Machine-learning estimates, not calculations

ML-predicted r2SCAN+rVV10 predicts that orthorhombic Pd₇Se₄ (010) on an olivine-type Ca₂GeO₄ (100) substrate (remark: this method failed a lab check: work of separation) has an interfacial work of separation of 1.15 J/m2.